Machine-learning estimates, not calculations

monoclinic hafnia in P2_1/c, monoclinic, O-B pair (O_i–B_Hf); surrogate hybrid DFT (HSE06) (remark: shallow levels aren't counted); E(+/0) - E_VBM: 1.32 eV
diamond cubic Si in Fd-3m, Pd on Si's site next to vanadium (V, which isn't a vacancy) on Si's site; ML-predicted hybrid DFT (HSE06); E_b for E_F = E_v + E_g/2 (energy cost of separating the pair): 1.08 eV
bixbyite scandia, Pd_i diffusion, 2+ charge state; ML-predicted hybrid DFT (HSE06); migration barrier: 2 eV
3C-SiC in F-43m, S on Si's site next to interstitial F; ML-hybrid DFT (HSE06) (remark: shallow levels aren't counted); E(+/0) - E_VBM: 2.06 eV